Estimated by a model fitted to DFT

Within surrogate r2SCAN+rVV10, cubic AlSb (100) with a cubic LaCd (100) overlayer (remark: this method failed a lab check: work of separation) is found to have an ideal work of separation (W_sep) of 2.14 J/m².
Within surrogate r2SCAN+rVV10, Fm-3m Rh2P(110) on Im-3m W(111) is found to have an ideal work of separation (W_sep) of 4.46 J/m².
Within surrogate r2SCAN+rVV10, orthorhombic Ca2Sn (100) with a cubic LuIr2 (111) overlayer (remark: this method failed a lab check: work of separation) is found to have an ideal work of separation (W_sep) of 2.57 J/m².
cubic Ca3SnO (100) with a tetragonal MoSi2 (001) overlayer was studied in surrogate r2SCAN+rVV10 (remark: this method failed a lab check: work of separation), where its ideal work of separation (W_sep) equals 1.44 J/m².
tetragonal Nb5Se4 (110) with a tetragonal W2B (101) overlayer was studied in surrogate r2SCAN+rVV10, where its ideal work of separation (W_sep) equals 2.49 J/m².
orthorhombic PdF4 (100) with a trigonal BaSb2O6 (11-20) overlayer was studied in surrogate r2SCAN+rVV10, where its ideal work of separation (W_sep) equals 2.08 J/m².
cubic LaPb3 (100) with a cubic Ir (111) overlayer was studied in surrogate r2SCAN+rVV10, where its ideal work of separation (W_sep) equals 3.21 J/m².
Within surrogate r2SCAN+rVV10, trigonal Hf2N2S (0001) with a hexagonal GaN (0001)A overlayer is found to have an ideal work of separation (W_sep) of 3.22 J/m².
Within surrogate r2SCAN+rVV10, rhombohedral CdCl2 (0001) with a tetragonal Ti4O5 (101) overlayer (remark: this method failed a lab check: work of separation) is found to have an ideal work of separation (W_sep) of 1.62 J/m².
Within surrogate r2SCAN+rVV10, orthorhombic TlI (010) with a tetragonal CuInSe2 (101) overlayer is found to have an ideal work of separation (W_sep) of 0.35 J/m².
cubic SrTl (100) with an orthorhombic FeB (210) overlayer was studied in surrogate r2SCAN+rVV10, where its ideal work of separation (W_sep) equals 2.2 J/m².
Fm-3m Pd(111) on P4/mmm CuAu(001) was studied in surrogate r2SCAN+rVV10, where its ideal work of separation (W_sep) equals 3.79 J/m².
cubic HoTl (110) with an orthorhombic YSi (010) overlayer was studied in surrogate r2SCAN+rVV10, where its ideal work of separation (W_sep) equals 1.74 J/m².
Within surrogate r2SCAN+rVV10, Bi (0001) deposited on AlF3 (01−12) (remark: this method failed a lab check: a work of adhesion's change between two substrates) is found to have a separation work of 0.18 J/m².
Within surrogate r2SCAN+rVV10, Cmcm Zr3AlN(001) on R-3m RbTmO2(0001) (remark: this method failed a lab check: work of separation) is found to have an ideal work of separation (W_sep) of 0.4 J/m².
cubic Tl2PtCl6 (111) with a rhombohedral Sb2TeSe2 (0001) overlayer was studied in surrogate r2SCAN+rVV10, where its ideal work of separation (W_sep) equals 0.36 J/m².
Within surrogate r2SCAN+rVV10, cubic YMg (110) with a monoclinic Pd7Se2 (100) overlayer is found to have an ideal work of separation (W_sep) of 3.55 J/m².
Within surrogate r2SCAN+rVV10, orthorhombic KAs (001) with a monoclinic Ga2Se3 (010) overlayer is found to have an ideal work of separation (W_sep) of 0.77 J/m².
trigonal Se (10-10) with a cubic ScNi2 (111) overlayer was studied in surrogate r2SCAN+rVV10 (remark: this method failed a lab check: work of separation), where its ideal work of separation (W_sep) equals 4.15 J/m².
Within surrogate r2SCAN+rVV10, orthorhombic Y3Ge5 (011) with a cubic LaMg (100) overlayer is found to have an ideal work of separation (W_sep) of 2.69 J/m².
Within surrogate r2SCAN+rVV10, orthorhombic Pt3Ge2 (101) with a tetragonal MoSi2 (110) overlayer is found to have an ideal work of separation (W_sep) of 2.79 J/m².
P-6m2 WC(10-11) on I41/amd YSi2(103) was studied in surrogate r2SCAN+rVV10, where its ideal work of separation (W_sep) equals 3.33 J/m².
Within surrogate r2SCAN+rVV10, cubic Cu (100) with a cubic LaSe (100) overlayer is found to have an ideal work of separation (W_sep) of 1.67 J/m².
F-43m VFeSb(110) on I41/amd ThCl4(101) was studied in surrogate r2SCAN+rVV10, where its ideal work of separation (W_sep) equals 0.75 J/m².